Estimated by a model fitted to DFT

The Na_Zr substitutional defect immediately neighbouring an interstitial H atom in baddeleyite (ZrO2) was studied in ML-estimated HSE06 (remark: shallow levels aren't counted), where its transition level above valence band (0/-2) equals 1.44 eV. Within ML-predicted HSE06, Mg on Mo's site next to Zn on Mo's site in 2H-MoS2 in P63/mmc (remark: shallow levels aren't counted) is found to have a transition level above valence band (0/-1) of 0.29 eV. Within estimated DFT-HSE06, a complex of Ag substituting for Hf and interstitial vanadium in monoclinic HfO2 in P2_1/c is found to have an association energy for Fermi energy at mid-gap (positive = bound) of 2.97 eV. Within ML-predicted HSE06, a Ba atom occupying an In site paired with interstitial Li in cubic In2O3 is found to have a charge-neutral pair binding energy of 2.38 eV. Within ML-DFT-HSE06, an interstitial vanadium atom next to a Mo atom occupying an In lattice site in CuAu-I ordered InGaAs₂ (ordered alloy phase) (remark: shallow levels aren't counted) is found to have a (0/+) defect level above the top of the valence band of 0.56 eV. Within ML-HSE06, a nearest-neighbor pair of an extra, interstitial N atom and a C_Zr substitution in HfZrO4 in Pc (an ordered alloy) (remark: shallow levels aren't counted) is found to have a +1/-1 level relative to the VBM of 2.73 eV. Within surrogate HSE06, the Na_i-O_i complex in diamond cubic Si in Fd-3m is found to have a binding energy (positive if they attract) (Fermi level at the conduction band's bottom) of 0.35 eV. Migration of interstitial W in CdTe in F-43m (zinc-blende, charge +1) was studied in ML-HSE06, where its migration barrier equals 0.89 eV. The first-neighbour pair formed by Ca substituting for Ga and a single Na atom replacing Ga in wurtzite GaN in P63mc was studied in estimated HSE06, where its energy lowering upon pairing, Ca_Ga(-1) + Na_Ga(-2) → Ca_Ga–Na_Ga(-3) equals -0.97 eV. The Ga_P-V_P complex in zinc-blende InP in F-43m was studied in ML-estimated HSE06, where its energy released by the reaction Ga_P(0) + v_P(+1) → Ga_P–v_P(+1) equals 0.73 eV. The interstitial P atom in the +3 charge state in Al2O3 (corundum) was studied in estimated r2SCAN, where its long-range migration barrier equals 2.99 eV. Within estimated r2SCAN, Au_Si + V_Si complex [0] in SiC in P63mc (4H) is found to have a rate-limiting migration barrier of 3.81 eV.